| crystal | symmetry | case | method | remark | result |
|---|---|---|---|---|---|
| tetragonal SrIr2Fe2 | P4/nmm, tetragonal | - | ML-r²SCAN | - | intensity reflection coefficient at 650 nm 55.8 % |
| orthorhombic Sr7CaZn8Mo8O32 | Imma, orthorhombic | - | ML-r2SCAN+U shifted to the HSE06 gap | - | Abbe number (ν_d) 9.7 |
| Au2Zn2Si | Cmc21 | - | ML-r²SCAN | - | ε″ (interband, 1.5 eV) 29.8 |
| hexagonal InAl3Se4 | P6_3mc, hexagonal | - | ML-r2SCAN+rVV10 | - | vibrational contribution to the free energy at 50 K 35.4 meV/atom |
| cubic GeSi | F-43m, cubic | Sb_Ge center | ML-r2SCAN with HSE06 band edges | further charges may be stable | (0/1-) acceptor level below the conduction band 0.01 eV |
| Ra4PtO6 | R-3c | - | ML-r²SCAN | - | m_pol (holes) 3.56 m_0 |
| tetragonal GeS2 | P4/nmm, tetragonal | - | ML-r²SCAN | - | V/N 23.2 Å³ per atom |
| orthorhombic TaIrRhAu | Pmmm, orthorhombic | - | ML-r²SCAN | - | absorption cross section per unit volume of a small sphere in water from 700 to 1350 nm 2.26 μm²/μm³ |
| Zr-Ti metallic glass (23 at.% Ti, balance Zr) | - | - | ML-r²SCAN | a learned potential made the glass | mean coordination number 12.2 |
| triclinic C24H24F6Cu2N4O8 | P-1, triclinic | - | ML-r2SCAN+rVV10 shifted to the HSE06 gap | - | 589 nm birefringence 0.29 |
| orthorhombic Ni3InTe | Cmcm, orthorhombic | - | ML-r²SCAN | - | degree of transport spin polarisation 19 % |
| monoclinic Nb2SeTe2Cl | C2/m, monoclinic | - | ML-r²SCAN | - | V/N 25.1 Å³ per atom |
| tetragonal TiCoRhP2 | I-4m2, tetragonal | - | ML-r²SCAN | - | worst-axis resistivity scaling figure of merit ρ_0 × λ 28.1 ×10⁻¹⁶ Ω m² |
| monoclinic K4Ag5Au2 | P2/m, monoclinic | - | ML-r²SCAN | - | CIELAB lightness 77.1 |
| orthorhombic Zr3PdNi2RuGa2 | Amm2, orthorhombic | - | ML-r²SCAN | - | ε″ (interband, 1.25 eV) 21.9 |
| orthorhombic Co2SbTe2Pb2S | Imm2, orthorhombic | - | ML-r2SCAN+rVV10 | - | absorption cross section per unit volume of a small sphere in water from 700 to 1350 nm 3.36 μm²/μm³ |